Rough figures, taken from calculations and perturbed at random

compound  case  theory  remark  result
zinc-blende SiGe  P_Si substitution next to a missing germanium atom, an ordered alloy  approximate HSE06  P_Si–v_Ge(0) can rearrange into a lower defect; P_Si–v_Ge(-1) can rearrange into a lower defect  ε(0/-1) measured down from the conduction band edge 1.25 eV
hafnon (HfSiO4)  Al at a Si site next to Y substituting for Hf  approximate HSE06  -  ε(-1/-2) measured down from the conduction band edge 6.13 eV